{"compound": "HfNb5C6", "space_group": "C2/m, monoclinic", "method": "ML-r2SCAN", "TD [K]": 727}
{"compound": "VSn8RhAu4", "space_group": "C2/m, monoclinic", "method": "ML-r2SCAN", "TD [K]": 201}
{"compound": "Zr2IrGa2", "space_group": "P4/mbm, tetragonal", "method": "ML-r2SCAN", "TD [K]": 378}
{"compound": "Ba6P3N", "space_group": "R-3, rhombohedral", "method": "ML-r2SCAN+rVV10", "TD [K]": 142}
{"compound": "MgZn3Fe3P4", "space_group": "P-6m2, hexagonal", "method": "ML-r2SCAN", "TD [K]": 453}
{"compound": "Ca2Hf3Zn2", "space_group": "C2/m, monoclinic", "method": "ML-r2SCAN", "TD [K]": 232}
{"compound": "Zr15WN16", "space_group": "Cmmm, orthorhombic", "method": "ML-r2SCAN", "TD [K]": 652}
{"compound": "Ti2Fe3P7Pd9", "space_group": "P-6, hexagonal", "method": "ML-r2SCAN", "TD [K]": 365}
{"compound": "U7Pd2Sb2", "space_group": "Imm2", "method": "ML-r2SCAN", "TD [K]": 201}
{"compound": "Ti2Ta2Nb3", "space_group": "Aea2, orthorhombic", "method": "ML-r2SCAN", "TD [K]": 252}
{"compound": "MgAl7Te2", "space_group": "I4/mmm", "method": "ML-r2SCAN", "TD [K]": 286}
{"compound": "SrAl2GaNi27PPt3", "space_group": "P4mm, tetragonal", "method": "ML-r2SCAN", "TD [K]": 425}
{"compound": "HgRhF7", "space_group": "Imma", "method": "ML-r2SCAN", "TD [K]": 186}
{"compound": "Zr2VCrNi6Mo6", "space_group": "I41/a, tetragonal", "method": "ML-r2SCAN", "TD [K]": 437}
{"compound": "YIn2", "space_group": "I41/amd, tetragonal", "method": "ML-r2SCAN", "TD [K]": 250}
{"compound": "SrYMgPt7Au2", "space_group": "P21/m, monoclinic", "method": "ML-r2SCAN", "TD [K]": 242}